# Approximate values from a learned model for materials that may not exist (not calculations)

- KNd3GeSe7 [P63]: ML-r2SCAN electronic polarisability 53.3 Å³ per formula unit
- triclinic Se22H4F8Ba2 [P-1]: ML-r²SCAN+SOC r2SCAN gap with the coupling 1.77 eV